ML estimates for possibly hypothetical materials (not simulated directly):

Eu6Cd8Ge3Se19O [F-43m, cubic], substitutional fluorine on the oxygen site (FO) by an ML model of the study of a defect (r2SCAN, against HSE06's band edges, with one trapped carrier's self-interaction removed) (remark: further charges may be stable) => E_f(defect) at EF = (EV + EC)/2 for the most favorable chemical potentials 0.43 eV